ML estimates

zinc telluride in #186, Sb_Te, in the growth limit that most favours this defect by ML-r2SCAN+rVV10 with HSE06 band edges (remark: further charges may be stable) => formation energy ΔEf with the Fermi level at the center of the bandgap 0.08 eV
Tl₂InSb₆S₁₂Br₃ in #12, In_Sb, in the growth limit that most favours this defect by ML-r2SCAN+rVV10 with HSE06 band edges (remark: further charges may be stable) => formation energy ΔEf with the Fermi level at the center of the bandgap 0.37 eV
ordered CdGe₀.₅Sn₀.₅P₂ in #82, V_Ge, in the growth limit that most favours this defect by ML-r2SCAN with HSE06 band edges (remark: further charges may be stable) => formation energy ΔEf with the Fermi level at the center of the bandgap 1.54 eV
La₂BiAs₂PO₁₂ in #14, V_O, in the growth limit that most favours this defect by ML-r2SCAN with HSE06 band edges (remark: further charges may be stable) => formation energy ΔEf with the Fermi level at the center of the bandgap 1.10 eV
lead(II) titanate in #87, Hᵢ, in the growth limit that most favours this defect by ML-r2SCAN with HSE06 band edges (remark: further charges may be stable) => formation energy ΔEf with the Fermi level at the center of the bandgap 0.28 eV
Ag₂HgSiTe₂S₂ in #5, As_Te by an ML model of the study of a defect (r2SCAN+rVV10, against HSE06's band edges) (remark: further charges may be stable) => defect formation energy E_f (EF at midgap, most favorable chemical potentials) 0.62 eV
PbGa₂Al₂O₇ in #15, Alᵢ, in the growth limit that most favours this defect by ML-r2SCAN with HSE06 band edges (remark: further charges may be stable) => formation energy ΔEf with the Fermi level at the center of the bandgap 2.91 eV
ScBiSe3 in P21/m, F on Se's site, in the growth that favours it most by ML-r2SCAN+rVV10 with HSE06 band edges (remark: further charges may be stable) => formation energy ΔEf with the Fermi level at the center of the bandgap 0.95 eV
Sr₄CaGeHN₅ in #59, La_Ca, in the growth limit that most favours this defect by ML-r2SCAN with HSE06 band edges (remark: further charges may be stable) => formation energy ΔEf with the Fermi level at the center of the bandgap 0.05 eV
Ag8GeS6 in Pna21, P on S's site, in the growth that favours it most by ML-r2SCAN with HSE06 band edges (remark: further charges may be stable) => formation energy ΔEf with the Fermi level at the center of the bandgap 1.12 eV
CdRh₂Se₄ in #1, Hᵢ, in the growth limit that most favours this defect by ML-r2SCAN with HSE06 band edges (remark: further charges may be stable) => formation energy ΔEf with the Fermi level at the center of the bandgap 1.22 eV
dibarium germanate in #14, Br_O, in the growth limit that most favours this defect by ML-r2SCAN with HSE06 band edges (remark: further charges may be stable) => formation energy ΔEf with the Fermi level at the center of the bandgap 1.94 eV
Sr₂CaO₃ in #164, Li_Sr, in the growth limit that most favours this defect by ML-r2SCAN with HSE06 band edges (remark: further charges may be stable) => formation energy ΔEf with the Fermi level at the center of the bandgap 0.18 eV
ordered CdTe₀.₂₅Se₀.₂₅S₀.₅ in #123, Cdᵢ, in the growth limit that most favours this defect by ML-r2SCAN with HSE06 band edges (remark: further charges may be stable) => formation energy ΔEf with the Fermi level at the center of the bandgap 0.17 eV
beryllium monosulfide in #217, Cl_S by an ML model of the study of a defect (r2SCAN, against HSE06's band edges, with one trapped carrier's self-interaction removed) (remark: further charges may be stable) => defect formation energy E_f (EF at midgap, most favorable chemical potentials) 0.52 eV
CdBe2Se3 in Fdd2, As on Se's site by an ML model of the study of a defect (r2SCAN, against HSE06's band edges, with one trapped carrier's self-interaction removed) (remark: further charges may be stable) => defect formation energy E_f (EF at midgap, most favorable chemical potentials) 0.40 eV
ordered ZnSe₀.₅S₀.₅ in #156, C_Se, in the growth limit that most favours this defect by ML-r2SCAN with HSE06 band edges (remark: further charges may be stable) => formation energy ΔEf with the Fermi level at the center of the bandgap 3.39 eV
YZnPO in #166, Si_P, in the growth limit that most favours this defect by ML-r2SCAN with HSE06 band edges (remark: further charges may be stable) => formation energy ΔEf with the Fermi level at the center of the bandgap 1.00 eV
K₈OBr₃Cl₃ in #166, V_K, in the growth limit that most favours this defect by ML-r2SCAN with HSE06 band edges (remark: further charges may be stable) => formation energy ΔEf with the Fermi level at the center of the bandgap 0.70 eV
Cu₂HgSiS₄ in #7, Hg_Si, in the growth limit that most favours this defect by ML-r2SCAN with HSE06 band edges (remark: further charges may be stable) => formation energy ΔEf with the Fermi level at the center of the bandgap 1.69 eV
half-Heusler TaRuSb, O_Sb, in the growth limit that most favours this defect by ML-r2SCAN with HSE06 band edges (remark: further charges may be stable) => formation energy ΔEf with the Fermi level at the center of the bandgap 6.23 eV
cobalt triphosphide in #204, Se_P, in the growth limit that most favours this defect by ML-r2SCAN with HSE06 band edges (remark: further charges may be stable) => formation energy ΔEf with the Fermi level at the center of the bandgap 1.21 eV
S2Si in Pnma, Y on S's site, in the growth that favours it most by ML-r2SCAN with HSE06 band edges (remark: further charges may be stable) => formation energy ΔEf with the Fermi level at the center of the bandgap 3.76 eV
zinc monoxide in #186, Liᵢ by an ML model of the study of a defect (r2SCAN, against HSE06's band edges) (remark: further charges may be stable) => defect formation energy E_f (EF at midgap, most favorable chemical potentials) -0.33 eV